Surrogate-model predictions

Fm-3m CaTe(100) on F-43m NbRuSb(100)
functional: ML-estimated r2SCAN+rVV10
work of separation: 1.39 J/m²

MgTe (10-10) (P6_3mc) on BaAl2O4 (0001) (P6_322)
functional: ML-estimated r2SCAN+rVV10
work of separation: 1.18 J/m²

CaSnO3 (01-12) (R-3) on Al2O3 (100) (C2/m)
functional: ML-estimated r2SCAN+rVV10
work of separation: 1.58 J/m²

IrGe4 (10-11) (P3_121) on NbP (101) (I4_1md)
functional: ML-estimated r2SCAN+rVV10
work of separation: 2.66 J/m²

Cmce Ga(111) on Fm-3m CoSi2(110)
functional: ML-estimated r2SCAN+rVV10
work of separation: 2.28 J/m²

Bi2Te2S (0001) (R-3m) on Cu2HgSiS4 (010) (Pmn2_1)
functional: ML-estimated r2SCAN+rVV10
work of separation: 0.27 J/m²

LaH2 (110) (Fm-3m) on YSi2 (103) (I4_1/amd)
functional: ML-estimated r2SCAN+rVV10
work of separation: 1.32 J/m²

Nb (110) (Im-3m) on Cr (110) (Im-3m)
functional: ML-estimated r2SCAN+rVV10
work of separation: 3.95 J/m²

TbZn (110) (Pm-3m) on Y5Si3 (10-10) (P6_3/mcm)
functional: ML-estimated r2SCAN+rVV10
work of separation: 2.35 J/m²

P-62m CaP(10-10) on I-42m Cu2CdSnTe4(101)
functional: ML-estimated r2SCAN+rVV10
work of separation: 1.24 J/m²

Cu3Au (110) (Pm-3m) on NaInS2 (10-14) (R-3m)
functional: ML-estimated r2SCAN+rVV10
remark: this method failed a lab check: work of separation
work of separation: 1.32 J/m²

Ga (111) (Cmce) on NbGe2 (10-10) (P6_222)
functional: ML-estimated r2SCAN+rVV10
work of separation: 2.32 J/m²